Neural-network predictions for materials that may not exist:

We ran ML-DFT (r2SCAN) on CdEr2Ge2 in No. 127 and found that its bare plasma frequency ω_pl is 3.06 eV.
We ran ML-DFT (r2SCAN) on AlInPd2Hf4 in No. 166 and found that its bare plasma frequency ω_pl is 3.13 eV.
We ran ML-DFT (r2SCAN) on CoZrHf3CeC2 in No. 63 and found that its bare plasma frequency ω_pl is 2.31 eV.
When Sc2IrRu3 in Cmmm is calculated with ML-DFT (r2SCAN), the bare plasma frequency ω_pl is 5.85 eV.